Estimated by a model fitted to DFT

Formula	Method	Work of separation [J/m²]
P1̄ HfZrO₄(001) [baddeleyite (001)]/P3̄m1 SrMg₂As₂(0001) stack	surrogate r2SCAN+rVV10	1.6